Crystal  Symmetry  Functional  ρλ product along the best axis [×10⁻¹⁶ Ω m²]
Ir6PdSn2  #189  ML-r2SCAN  11.3
RhBa2  #140  ML-r2SCAN  22.1
Y2MgGaNi4Au  #62  ML-r2SCAN  11.5
Sr4IrAu  P4/mmm  ML-r2SCAN  88
Ta2Zn3Rh  #194  ML-r2SCAN  12.1
KAl22Zn6Ag2  #156  ML-r2SCAN  11.4
Mg8NiRh5  #82  ML-r2SCAN  15.3
TiVTe2As2  #99  ML-r2SCAN  20.1
Pd3Sn  #194  ML-r2SCAN  11.7
MgIn6Fe6  #71  ML-r2SCAN  17.8
La2AgTaZn4  #38  ML-r2SCAN  16.4
NbV5W6  #71  ML-r2SCAN  5.95